formula  space group  system  theory  surface energy per unit area [J/m2]
Ag2PO4  Fddd  (013) facet  ML-DFT-r2SCAN  0.47
RuFeTi4  Amm2  (001) facet  ML-DFT-r2SCAN  2.12
SnBaF6  R-3m  (0001) facet  ML-r2SCAN+rVV10  0.46
Li6AtBr5  C2/m  (20-1) facet  ML-DFT-r2SCAN  0.19
NiGe2  C2/m  (010) surface  ML-DFT-r2SCAN  0.92
PaFeAl  C2/m  (60-1) surface  ML-DFT-r2SCAN  1.53
Y5Cs3O9  P31m  (10-10) facet  ML-r2SCAN+rVV10  0.91
BiBa3As4  Immm  (001) facet  ML-r2SCAN+rVV10  0.53
Bi3YBa4O12  Im-3m  (100) facet  ML-DFT-r2SCAN  0.73
ULaCa2O6  Pc  (010) facet  ML-r2SCAN+U  1.06
BeGa2Te4  I-4  (130) surface  ML-DFT-r2SCAN  0.43
Al2ScF7  Cm  (010) facet  ML-DFT-r2SCAN  0.70
In4Zn2Be2S9  Pna21  (100) facet  ML-DFT-r2SCAN  0.41
C6H20CoN2O12  P-1  (10-1) facet  ML-r2SCAN+U  0.26
Bi3CaSn6KTe3  R3  (10-11) facet  ML-r2SCAN+rVV10  0.49
Ti4Y2N3O3  C2/m  (11-2) facet  ML-DFT-r2SCAN  1.25
BeKAs  P63/mmc  (11-22) facet  ML-DFT-r2SCAN  0.56
Pt3NiW2  Pmma  (100) facet  ML-DFT-r2SCAN  2.44
Be2Ca3Sr3O8  R3m  (01-15) facet  ML-DFT-r2SCAN  0.99
SrB2H8  Pbcn  (021) facet  ML-DFT-r2SCAN  0.16
TiAg2SeS2  Imm2  (100) facet  ML-r2SCAN+rVV10  0.42
Ga4Pd2RhBa  R-3m  (0001) facet  ML-DFT-r2SCAN  0.79
OMgGa  P-62m  (11-21) facet  ML-DFT-r2SCAN  0.75
TaHf4N4  I4/m  (001) facet  ML-DFT-PBEsol  1.88